Calculated results with some random noise added

* Ge, diffusion of interstitial Sb, q = +1: approximate r²SCAN migration barrier (in all three dimensions) 0.58 eV
* rutile GeO$_{2}$, diffusion of interstitial K, q = +1: approximate HSE migration barrier (along [0 0 1]) 0.74 eV
* Mo, vacancy-assisted diffusion of substitutional Cr on Mo sites: approximate r²SCAN migration barrier (in all three dimensions) 1.16 eV
* YF3 (space group Pnma), Ti migration by the interstitial mechanism, orthorhombic, charge +2, unpaired electrons: 2: approximate r²SCAN migration barrier (along [0 1 0]) 1.31 eV
* ordered zinc-blende Si$_{0.5}$Ge$_{0.5}$, diffusion of interstitial O, q = 0: approximate r²SCAN (remark: The final single points moved r2SCAN's barrier by -0.16 eV, so it depends on the k-points, or on which electronic state a run finds) migration barrier (in all three dimensions) 2.4 eV
* ZnTe (space group F-43m), Mn migration by the interstitial mechanism, zinc-blende, charge +1, unpaired electrons: 4: approximate r²SCAN migration barrier (in all three dimensions) 0.45 eV
* HfO2 (space group Pca21), Si migration by the interstitial mechanism, polar orthorhombic, charge +4: approximate r²SCAN migration barrier (along [0 0 1]) 1.73 eV
* fluorite-type CaF$_{2}$, diffusion of interstitial In, q = +3: approximate r²SCAN (remark: r2SCAN's barrier changed by -0.52 eV from the smaller supercell to the larger, so it may not be converged in the cell's size; In r2SCAN a form with the displaced host atom further from the guest, or the host further rearranged, lies up to 0.4 eV below the lowest compact form; The lowest form's or the saddle's largest moves, in the smaller cell and then in HSE06, add up to over 0.8 Å, so HSE06's value is less sure) migration barrier (in all three dimensions) 2.44 eV
* rock-salt TiC, diffusion of interstitial F: approximate r²SCAN migration barrier (in all three dimensions) 4.6 eV
* Cu2O (space group Pn-3m), Mo migration by the interstitial mechanism, cuprite, charge +2: approximate r²SCAN (remark: The search reached its limit of time before it had tried every likely hop, so a lower path is likelier than usual) migration barrier (in all three dimensions) 1.48 eV
* bixbyite In$_{2}$O$_{3}$, diffusion of interstitial Mg, q = +2: approximate r²SCAN migration barrier (in all three dimensions) 0.85 eV
* orthorhombic Si$_{2}$N$_{2}$O, diffusion of interstitial Au, q = +1: approximate r²SCAN migration barrier (along [0 0 1]) 0.59 eV
* fluorite-type NiSi$_{2}$, vacancy-assisted diffusion of substitutional Pd on Ni sites: approximate r²SCAN (remark: In r2SCAN the search met a form with two or more host atoms on other elements' sites, 2.0 eV under the path's top) migration barrier (in all three dimensions) 3.16 eV
* AlN, diffusion of interstitial Ru, q = +2: approximate r²SCAN migration barrier (within the (0 0 1) plane) 3.2 eV
* GaAs, diffusion of interstitial B, q = +1: approximate r²SCAN migration barrier (in all three dimensions) 0.36 eV
* ZnSe (space group F-43m), Cl migration by the interstitial mechanism, zinc-blende, charge -1: approximate HSE migration barrier (in all three dimensions) 1 eV